Crystal, Space group, Case, Theory, Remark, Result
interface between Ag (001) and LiF (110), -, -, ML-r2SCAN+rVV10, this method failed a lab check, W_sep 0.48 J/m²
Sn, I4/mmm, "Sn migration by the vacancy mechanism, path: the easiest", ML-r2SCAN on a learned potential's paths, -, E_mig 0.14 eV
crystalline BiN on amorphous HfO2, -, -, ML-DFT-r2SCAN, a learned potential made the glass, unrelaxed work of separation 0.97 J/m²
Ba1 Mn1 N3, C2/m, -, ML-r2SCAN and HSE06, -, static relative permittivity 15.5
N10 O2 P5 S1 Ti18, C2/m, -, ML-DFT-r2SCAN, -, modulus of rigidity 133 GPa
Pnma Ca3AsN(100) on F-43m YNiBi(110), -, -, ML-r2SCAN+rVV10 with HSE06 band edges, -, valence band step from YNiBi to Ca3AsN -0.75 eV
BaO on a Ge substrate, -, -, ML-r2SCAN with hybrid band edges, a learned potential made the glass; this method failed a lab check, electron injection barrier 1.59 eV
Ca1 O3 Si1, C2/c, "P substitutional on Si, in the growth environment that most promotes this defect", ML-r2SCAN with HSE06 band edges, further charges may be stable, E_form (E_F at midgap) 0.20 eV
Fe1 O21 P6 Ta2, P21/c, -, ML-r2SCAN+U, -, effective mass of electrons 5.9 m_0
a-Si15.5Ta13.6Y3.2O63.6N4.1, -, -, ML-DFT-HSE06, a learned potential made the glass, predicted E_g (with band tails) 4.42 eV
Cr1 Na4 O6 Sb1, C2, -, ML-r2SCAN+U, -, hole effective mass m_h* 19.6 m_0
In0.375Al0.1875Ga0.4375N/AlN on GaN(10−10), -, -, ML-HSE06 + SOC, this method failed a lab check, valence band step from AlN to In0.375Al0.1875Ga0.4375N 0.81 eV
InP (110)–Nb3Ga2 interface, -, -, ML-DFT-r2SCAN, -, interfacial energy per unit area (γ_int) 0.59 J/m²
interface between Cu (001) and MgCO3 (10−14), -, -, ML-r2SCAN+rVV10, this method failed a lab check, W_sep 0.53 J/m²
orthorhombic IrGe (001)/hexagonal perovskite Ba5Ta4O15 (0001), -, -, ML-r2SCAN+rVV10 with HSE06 band edges, this method failed a lab check, Schottky barrier Φ_n 0.51 eV
AlN (0001)–GdB6 interface, -, -, ML-DFT-r2SCAN, -, interfacial energy per unit area (γ_int) 2.14 J/m²
La1 Se3 Sn1, R-3, -, ML-DFT-r2SCAN, -, r2SCAN electronic dielectric constant 8.4
"interface of AlAs with GaAsP (P fraction 0.875), pseudomorphic on GaAs(110)", -, -, ML-HSE06 + SOC, this method failed a lab check, valence band step from GaAs0.125P0.875 to AlAs -0.29 eV
Cu1 Sm1 Sn1, P-62m, -, ML-DFT-r2SCAN, -, electrical resistivity at 300 K 38.5 μΩ cm
TaS2/1L WSi2N4 junction, -, -, ML-r2SCAN+rVV10, -, unrelaxed work of separation W_sep 0.33 J/m²
Ba7 Mo4 P16 Sr5(100) surface, P21, -, ML-DFT-r2SCAN, -, specific surface energy 0.57 J/m²
interface between Ag (111) and YF3 (010), -, -, ML-r2SCAN+rVV10 with HSE06 band edges, -, Schottky barrier Φ_n 3.78 eV
orthorhombic SiS2 (110)/hexagonal MoS2 (0001) junction, -, -, ML-r2SCAN+rVV10 with HSE06 band edges, -, valence band step from MoS2 to SiS2 -1.22 eV
Pt3Sn (111)/1L PtS2 junction, -, -, ML-r2SCAN+rVV10, -, unrelaxed work of separation W_sep 1.21 J/m²
monoclinic MgGeO3 (11-1)/orthorhombic Ti3B4 (001) stack, -, -, ML-r2SCAN+rVV10, this method failed a lab check, W_sep 2.46 J/m²
Cs6TiGe2PbO11, P21/c, interstitial H, "an ML model of the study of a defect (r2SCAN, against HSE06's band edges, with one trapped carrier's self-interaction removed)", further charges may be stable, "defect formation energy (DFE) with E_F at the center of the band gap, under defect-favoring growth conditions 0.23 eV"
H-terminated diamond (110)–Ni interface, -, -, ML-r2SCAN with HSE06 band edges, this method failed a lab check, Schottky barrier Φ_n 4.91 eV
a-Sr-Si-La-O (cation ratio Sr:Si:La = 55:37:8), -, -, ML-DFT-r2SCAN, a learned potential made the glass, predicted E_g (with band tails) 4.03 eV
Ag4 Cs2 Gd4 S9, C2/m, at a temperature of 300 K, ML-DFT-r2SCAN, -, monoisotopic lattice thermal conductivity 0.93 W/(m·K)
Br1 Na1 S3, Pmna, -, ML-r2SCAN+rVV10, -, "Tr(κ_L)/3 of the isotopically pure material at room temperature (BTE, r2SCAN functional) 0.63 W/(m·K)"
Mg1 Mn1 Se2, Pbcn, -, ML-r2SCAN+rVV10, -, compression modulus 56 GPa
a-Si-Ta-W-O (cation ratio Si:Ta:W = 55:25:20), -, -, ML-r2SCAN with HSE06's shift, a learned potential made the glass; this method failed a lab check, predicted optical band gap (Tauc) 4.51 eV